Learned estimates of DFT results for possibly hypothetical materials (not calculations).

[ML-DFT-HSE06] LiCrW2O8 (C2/c): predicted band gap = 3.83 eV
[ML-DFT-r2SCAN] Zn4CuSc (Cmmm): plasma frequency = 5.62 eV
[ML-r2SCAN+rVV10] Sn5K3Br3F10 (Cmcm): hole mass = 1.93 m_e
[ML-DFT-r2SCAN] Th (P63/mmc), dilute Mn solute: heat of solution from its element = 0.53 eV
[ML-r2SCAN with HSE06 band edges] ReO3 on Si(110) (remark: this method failed a lab check): electron barrier = 0.53 eV
[ML-HSE06 + spin-orbit coupling] In0.1875Al0.8125As/ZnS0.125Se0.875 (substrate: ZnSe(110)) (remark: this method failed a lab check): hole barrier from the first layer into the second = 0.77 eV
[ML-r2SCAN+rVV10] Ho6CoTe2 (P-62m): bulk modulus = 66 GPa
[ML-r2SCAN+rVV10 with HSE06 band edges] SnPt2S6 (C2/m), Pr at the Pt position (Pr_Pt), in the growth environment that most promotes this defect (remark: further charges may be stable): formation energy with Fermi level in mid gap = 2.24 eV
[ML-DFT-r2SCAN] WMgO4 (C2/c), (100) slab, from the bulk band edges: ionization energy = 7.41 eV
[ML-r2SCAN with HSE06's shift] (La2O3)0.695(PbO)0.305 glass (remark: a learned potential made the glass; this method failed a lab check): predicted Tauc gap = 3.23 eV
[ML-r2SCAN+rVV10 with HSE06 band edges] NiAl(110) on BeO(11−20) (wurtzite structure): electron barrier = 4.97 eV
[ML-DFT-r2SCAN] MgIn/diamond(111) interface: interface energy = 3.11 J/m²
[an ML model of a learned potential] Si0.48Al0.27Y0.25O1.309N0.287 glass: density = 3.38 g/cm³
[ML-RPBE] HgCu4Ti4 (I4/mmm), (001) slab: adsorption energy of CO by RPBE = -0.94 eV
[ML-r2SCAN+rVV10] Cs2Li2PaTe4 (C2/m), (101) surface, from the bulk band edges: ionization energy = 3.65 eV
[ML-DFT-r2SCAN] Tc3Al/HfSiO4 gate stack (remark: a learned potential made the glass; this method failed a lab check): effective work function = 4.24 eV
[ML-r2SCAN+U] NpCrSr2O6 (I4/m): predicted band gap = 1.48 eV
[ML-r2SCAN+rVV10 with HSE06 band edges] Fm-3m CaF2(111) on I41/a NbO2(100): valence offset (film less substrate) = -5.44 eV
[ML-DFT-HSE06] Ta2BaRb2O7 (I4/mmm): predicted band gap = 3.55 eV
[ML-r2SCAN+rVV10 with HSE06 band edges] α-cristobalite-structured SiO2(001)–TiAl(101) interface: electron barrier = 2.76 eV
[ML-r2SCAN+rVV10] Sr-terminated SrMoO3(001)–K(110) interface (remark: this method failed a lab check): work of separation = 0.45 J/m²
[ML-r2SCAN+U] V3O4F2 (P21): bulk modulus = 186 GPa
[ML-r2SCAN+rVV10 with HSE06 band edges] ScB2(10-11) [P6/mmm]/Ca2ZnN2(001) [I4/mmm] contact (remark: this method failed a lab check): electron barrier = 0.59 eV
[ML-r2SCAN+rVV10] LaCu2(0001) [P6/mmm]/LuNbO4(110) [C2/c] (remark: this method failed a lab check): work of separation = 1.43 J/m²